Machine-learning estimates, not calculations

Calculations on the complex formed by a sodium-on-zinc substitution and a cadmium-on-indium substitution in GaInO4Zn (space group P2/m, #10) (ordered alloy) with surrogate HSE06 hybrid DFT (remark: shallow levels aren't counted) yield an ε(+1/0) − Ev of 0.2 eV.
Calculations on the complex formed by an interstitial nickel atom and a vacancy in C (space group Fd-3m, #227) with surrogate HSE06 hybrid DFT (remark: shallow levels aren't counted) yield an ε(+1/0) − Ev of 0.69 eV.
Calculations on the complex formed by a tellurium-on-silicon substitution and a beryllium-on-silicon substitution in 4H-CSi with ML-HSE06 hybrid DFT (remark: shallow levels aren't counted) yield an ε(+1/0) − Ev of 0.3 eV.
Calculations on the iron–vacancy pair moving on the aluminum sublattice in θ-Al2O3 (space group C2/m, #12) (q = -4) with ML-r2SCAN meta-GGA yield a migration barrier of 2.38 eV.
Calculations on the complex formed by a tin-on-boron substitution and a nitrogen-on-arsenic substitution in cubic AsB with ML-estimated HSE06 hybrid DFT yield a pairing energy for (N(As)–Sn(B))^0 from N(As)^-1 + Sn(B)^+1 (energy cost of separating the pair) of 1.5 eV.
With ML-predicted HSE06 hybrid DFT, we obtain for the complex formed by an interstitial potassium atom and a selenium-on-arsenic substitution in ZB AsGa a pairing energy for neutral pair from neutral constituents (energy cost of separating the pair) of -0.07 eV.
Calculations on C on Zr's site next to interstitial O in monoclinic ZrO2 (space group P21/c) with ML-HSE06 hybrid DFT (remark: shallow levels aren't counted) yield an ε(0/−2) − Ev of 2.26 eV.
With ML-predicted HSE06 hybrid DFT, we obtain for interstitial C next to interstitial F in alpha-quartz SiO2 (space group P3221) a pairing energy for neutral pair from neutral constituents (energy cost of separating the pair) of 3.85 eV.
With ML-HSE06 hybrid DFT, we obtain for the complex formed by a scandium-on-zirconium substitution and a copper-on-hafnium substitution in HfO4Zr (space group Pc, #7) (ordered alloy) (remark: shallow levels aren't counted) an Ec − ε(+2/+1) of 5.15 eV.
With surrogate HSE06 hybrid DFT, we obtain for the complex formed by a nitrogen-on-oxygen substitution and an arsenic-on-oxygen substitution in baddeleyite-type HfO2 a pairing energy for (As(O)–N(O))^+1 from As(O)^+2 + N(O)^-1 (energy cost of separating the pair) of 1.95 eV.
With estimated HSE06 hybrid DFT, we obtain for the complex formed by a titanium-on-cadmium substitution and a phosphorus-on-tellurium substitution in sphalerite-type CdTe (remark: shallow levels aren't counted) an ε(0/−1) − Ev of 1.17 eV.
Calculations on the complex formed by an interstitial beryllium atom and a tungsten-on-gallium substitution in CuAu-I ordered As2GaIn (ordered alloy) with ML-estimated HSE06 hybrid DFT yield a pairing energy for Fermi energy at the valence band edge (energy cost of separating the pair) of -0.76 eV.
With surrogate HSE06 hybrid DFT, we obtain for the complex formed by a zinc-on-gallium substitution and an antimony-on-gallium substitution in monoclinic Ga2O3 a pairing energy for (Sb(Ga)–Zn(Ga))^+2 from Sb(Ga)^+2 + Zn(Ga)^0 (energy cost of separating the pair) of 0.26 eV.
With surrogate HSE06 hybrid DFT, we obtain for the complex formed by an yttrium-on-indium substitution and a nitrogen-on-phosphorus substitution in zinc-blende InP a pairing energy for (N(P)–Y(In))^0 from N(P)^0 + Y(In)^0 (energy cost of separating the pair) of 0.39 eV.
Calculations on the complex formed by a hafnium-on-germanium substitution and a carbon-on-germanium substitution in tetragonal GeO2 with ML-predicted HSE06 hybrid DFT yield a pairing energy for (C(Ge)–Hf(Ge))^+1 from C(Ge)^+1 + Hf(Ge)^0 (energy cost of separating the pair) of 0.58 eV.
Calculations on the complex formed by an interstitial oxygen atom and a boron-on-gallium substitution in wurtzite GaN (space group P63mc, #186) with ML-predicted HSE06 hybrid DFT yield a pairing energy for neutral pair from neutral constituents (energy cost of separating the pair) of 0.92 eV.